| crystal | space group | system | theory | remark | result |
|---|---|---|---|---|---|
| rhombohedral Bi₂NiAlO₆ | R3 | - | ML-r²SCAN+U | - | hole mass 4.4 m_e |
| rhombohedral ThBeSbN | R-3m | - | ML-HSE06 | - | predicted band gap 0.78 eV |
| rhombohedral Tb₂Tc₃In | R-3m | - | ML-r2SCAN | - | shear modulus 43.6 GPa |
| tetragonal AgHgCdInTe₄ | I-4 | - | ML-r2SCAN | - | electronic permittivity by r2SCAN 10.5 |
| ZnSc2NiO6 | P1 | - | ML-r²SCAN+U and HSE06 | - | electronic permittivity 5.90 |
| cubic RuTe₂(110)/tetragonal BiOCl(001) junction | - | - | ML-r²SCAN+rVV10 | this method failed a lab check | work of separation 0.27 J/m² |
| P4/mmm PdHg(101) on Pmc21 AlGaN2(100) [wurtzite (11-20)] | - | - | ML-r²SCAN+rVV10 with HSE06 band edges | this method failed a lab check | electron barrier 2.25 eV |
| orthorhombic LiGeO₂ | Pccn | Ge and Li on each other's sites, charge: 0 | ML-r2SCAN | - | energy to exchange two nearby atoms 2.48 eV |